# Machine-learning estimates for materials that may not exist (not simulated directly)

When scheelite-type CaCrO$_4$ is calculated with ML-r2SCAN+U (remark: without LO-TO splitting), the highest zone-center phonon frequency is 951 cm-1.
When amorphous tantalum yttrium hafnium oxide (Y/(Ta+Y+Hf) = 0.28, Hf/(Ta+Y+Hf) = 0.22) is calculated with ML-r2SCAN+rVV10 (remark: a learned potential made the glass), the density is 7.7 g/cm³.
We ran ML-r2SCAN+rVV10 with HSE06 band edges on the RhTe$_2$/1L-h-BN junction (remark: this method failed a lab check) and found that its electron barrier is 3.8 eV.
We ran ML-DFT (r2SCAN) on Ca3 O5 Si1 [P6$_3$mc] and found that its mean electron effective mass is 0.5 m_e.
When ZnB2Se4 [I-4] is calculated with ML-DFT (r2SCAN), the electronic permittivity by r2SCAN is 7.0.
We ran ML-r2SCAN+rVV10 on Cs4Co2BPS7 [P2/m] and found that its formation energy is -1.0 eV/atom.
We ran ML-DFT (r2SCAN) on Ca1 La3 Mg1 Pd2 [P-4m2] and found that its plasma frequency is 2.4 eV.
When the Be_La + La_Be antisite pair in Be1 La1 Si2 [C2/m] (charge: 0) is calculated with ML-DFT (r2SCAN), the energy to exchange two nearby atoms is 4.8 eV.
We ran ML-r2SCAN+rVV10 on amorphous Fe60Zr19Y14Al7 oxide (remark: a learned potential made the glass) and found that its formation energy is -2.8 eV/atom.
We ran ML-r2SCAN+rVV10 with HSE06 band edges on a cubic Ca (100) contact to rhombohedral NaBiO$_3$ (0001) (remark: this method failed a lab check) and found that its electron barrier is -0.7 eV.
We ran ML-r2SCAN+rVV10 on orthorhombic Pd$_3$B (110)/L12-ordered CuAu$_3$ (100) (remark: this method failed a lab check) and found that its work of separation is 3.0 J/m².
We ran ML-DFT (r2SCAN) on a-Sn$_{14.7}$Al$_{10.2}$Si$_{10.2}$O$_{65}$ (remark: a learned potential made the glass) and found that its static dielectric constant is 9.
When the (012) surface of Be2CON2 [Fmm2] (from the bulk band edges) is calculated with ML-hybrid DFT (HSE06), the ionization energy is 7.0 eV.
We ran ML-DFT (r2SCAN) on SiO$_2$/HfO$_2$ (amorphous, oxide dipole layer with Ce/Sc = 75/25) (remark: a learned potential made the glass; this method failed a lab check; the HfO2 is largely crystalline) and found that its threshold shift is -0.44 V.
When a (211)-oriented Mg1 O1 surface [Fm-3m] is calculated with an ML model of the study of adsorption in HSE06 (starting from r2SCAN's structures), the adsorption energy of CO by HSE06 is -0.7 eV.
We ran ML-DFT (r2SCAN) on the Pd host with Hg solute at T = 500 K and found that its free energy of segregation to grain boundaries is -0.2 eV.
We ran ML-DFT (r2SCAN) on Al1 Ga1 O14 Ta2 W2 [P1] and found that its electronic permittivity by r2SCAN is 4.7.
When the Si_Ir + Ir_Si antisite pair in Ir2 Si2 Y1 [I4/mmm] (charge: 0) is calculated with ML-DFT (r2SCAN), the energy to exchange two nearby atoms is 3.3 eV.
We ran ML-r2SCAN+rVV10 with HSE06 band edges on a TiN (001) coating on spinel-type ZnAl$_2$O$_4$ (001) and found that its electron barrier is 1.4 eV.
When a dilute V solute in Zn [Fm-3m] is calculated with ML-DFT (r2SCAN), the heat of solution from its element is 0.2 eV.
When In0.5625Ga0.4375As0.875P0.125/Cd0.125Mg0.875S on InP(001) is calculated with ML-HSE06 with spin–orbit coupling (remark: this method failed a lab check), the hole barrier from the first layer into the second is 2.0 eV.
When a (101)-oriented Ir1 Si2 Y2 surface [P4/mbm] is calculated with ML-DFT (r2SCAN), the surface energy is 1.5 J/m2.
When an orthorhombic Ru$_4$Si$_3$ (001) contact to orthorhombic Ag$_2$GeS$_3$ (100) is calculated with ML-r2SCAN+rVV10 with HSE06 band edges (remark: this method failed a lab check), the electron barrier is 0.6 eV.
When a substitutional boron impurity at the germanium site in Ba1 Ge2 [P4$_3$32] is calculated with ML-r2SCAN with HSE06 band edges (remark: further charges may be stable), the transition level above valence band (0/-1) is 0.0 eV.